ML estimates for possibly hypothetical materials

| Formula | Functional | Remark | ΔE_c (barrier for electrons) [eV] |
|---|---|---|---|
| Sc0.6B0.4O1.5 on an InAlAs2 substrate | ML-r2SCAN with hybrid band edges | a learned potential made the glass; this method failed a lab check | 2.26 |
| amorphous Ti0.7Si0.3O2 on Ge | ML-r2SCAN with hybrid band edges | a learned potential made the glass; this method failed a lab check | 1.64 |
| Lu0.8Sn0.2O1.6 on a 4H-SiC substrate | ML-r2SCAN with hybrid band edges | a learned potential made the glass; this method failed a lab check | -0.52 |
| amorphous Ta1O1.82N0.45 on GaN | ML-r2SCAN with hybrid band edges | a learned potential made the glass; this method failed a lab check | 0.81 |